Values estimated by a neural network for materials that may not exist (not first-principles results):

When a-Si25La8.2Y5.9O40.9N20.1 is calculated with ML-DFT-HSE06 (remark: a learned potential made the glass), the predicted electronic band gap taking tail states into account is 4.42 eV. We ran ML-r2SCAN+D3 on amorphous arsenic-nitrogen (19 at.% As and 81 at.% N) (remark: a learned potential made the glass) and found that its predicted electronic band gap ignoring tail states is 2.78 eV. When amorphous Hf65Sc35 oxide is calculated with ML-DFT-HSE06 (remark: a learned potential made the glass), the predicted electronic band gap taking tail states into account is 4.94 eV. When a-GeTe3 is calculated with ML-r2SCAN+D3 (remark: a learned potential made the glass), the predicted electronic band gap ignoring tail states is 0.91 eV. When a-Si29.1Y6.9Ti2.3O38.9N22.8 is calculated with ML-DFT-HSE06 (remark: a learned potential made the glass), the predicted electronic band gap taking tail states into account is 3.53 eV. When amorphous gallium-germanium-selenium (13 at.% Ga, 44 at.% Ge and 43 at.% Se) is calculated with ML-r2SCAN+D3 (remark: a learned potential made the glass), the predicted electronic band gap ignoring tail states is 1.42 eV. We ran ML-DFT-r2SCAN on a-Si19.2La9.8Al7.2O63.8 (remark: a learned potential made the glass) and found that its predicted electronic band gap taking tail states into account is 4.44 eV. We ran ML-DFT-HSE06 on amorphous La67Si26Y7 oxide (remark: a learned potential made the glass) and found that its predicted electronic band gap taking tail states into account is 5.26 eV. When amorphous Te31Si8As61 is calculated with ML-r2SCAN+D3 (remark: a learned potential made the glass), the predicted electronic band gap ignoring tail states is 1.20 eV. We ran ML-r2SCAN+D3 on amorphous arsenic-antimony-tellurium-sulfur (22 at.% As, 26 at.% Sb, 47 at.% Te and 5 at.% S) (remark: a learned potential made the glass) and found that its predicted electronic band gap ignoring tail states is 1.02 eV. When amorphous Ge14S57Se29 is calculated with ML-DFT-HSE06 (remark: a learned potential made the glass), the predicted electronic band gap ignoring tail states is 2.83 eV. When amorphous gallium-arsenic-selenium (14 at.% Ga, 52 at.% As and 34 at.% Se) is calculated with ML-DFT-HSE06 (remark: a learned potential made the glass), the predicted electronic band gap ignoring tail states is 1.86 eV. We ran ML-DFT-r2SCAN on a-Si29.6Sr5.6O64.8 (remark: a learned potential made the glass) and found that its predicted electronic band gap taking tail states into account is 4.38 eV. We ran ML-DFT-r2SCAN on a-Si32.1Al4O51.8N12.2 (remark: a learned potential made the glass) and found that its predicted electronic band gap taking tail states into account is 4.12 eV. We ran ML-r2SCAN+D3 on amorphous silicon-arsenic-tellurium-selenium (7 at.% Si, 10 at.% As, 60 at.% Te and 23 at.% Se) (remark: a learned potential made the glass) and found that its predicted electronic band gap ignoring tail states is 1.09 eV. When a-Si19.3Ta8.5La6.1O60.1N5.9 is calculated with ML-DFT-r2SCAN (remark: a learned potential made the glass), the predicted electronic band gap taking tail states into account is 3.40 eV. When amorphous silicon-tellurium-selenium (16 at.% Si, 11 at.% Te and 73 at.% Se) is calculated with ML-DFT-HSE06 (remark: a learned potential made the glass), the predicted electronic band gap ignoring tail states is 2.19 eV. When amorphous Ti59Al41 oxynitride with 8% N is calculated with ML-DFT-HSE06 (remark: a learned potential made the glass), the predicted electronic band gap taking tail states into account is 3.53 eV. We ran ML-DFT-HSE06 on amorphous arsenic-selenium (14 at.% As and 86 at.% Se) (remark: a learned potential made the glass) and found that its predicted electronic band gap ignoring tail states is 2.17 eV. When a-Si14.7Ti14.4Sc5.1O65.8 is calculated with ML-DFT-r2SCAN (remark: a learned potential made the glass), the predicted electronic band gap taking tail states into account is 3.14 eV. When a-Si18.4Sr16Ta4.7O53.6N7.3 is calculated with ML-DFT-HSE06 (remark: a learned potential made the glass), the predicted electronic band gap taking tail states into account is 4.51 eV. When a-Ta18.4Si12.7Y4.2O38.8N25.9 is calculated with ML-DFT-r2SCAN (remark: a learned potential made the glass), the predicted electronic band gap taking tail states into account is 2.54 eV. When amorphous silicon-antimony-sulfur (17 at.% Si, 53 at.% Sb and 30 at.% S) is calculated with ML-r2SCAN+D3 (remark: a learned potential made the glass), the predicted electronic band gap ignoring tail states is 1.34 eV. When a-Si21.7Sc9.2Mg5.9O63.2 is calculated with ML-DFT-r2SCAN (remark: a learned potential made the glass), the predicted electronic band gap taking tail states into account is 4.32 eV.